Q: What does ML-r²SCAN+rVV10 give for Cs4Ba3CaAs2P2 in P-1, triclinic?
A: The m*_DOS,h is 2.3 m_e.

Q: What does ML-r²SCAN+rVV10 shifted to the HSE06 gap give for C4H10Tb4O2 in P-1, triclinic?
A: The refractive index in the long-wavelength limit is 2.0.

Q: What does ML-r²SCAN+rVV10 shifted to the HSE06 gap give for Cs8Au4HCl3 in R-3m?
A: The ideal PCE at 0.5 μm absorber thickness (direct transitions only) is 4 %.

Task: estimate the ML-DFT (r2SCAN) result for NiY2Rh3 in P4/mmm.
Answer: optical dielectric constant (imaginary part, 633 nm) 20